ML-r²SCAN predicts that the trigonal PrBTeO6(10-12) surface in P-31c (remark: 4f levels left out) has an ionization energy of 6.6 eV.
ML-r²SCAN predicts that cubic Ti2TlIn7O10 in F-43m has an ε∞ of 6.9.
ML-r²SCAN gives orthorhombic Sr2Au3P in Fmmm a B0 of 65 GPa.
ML-HSE06 with spin-orbit coupling where it matters, over all directions predicts that GaAl5Te9 in Cm has a me* of 0.4 mₑ.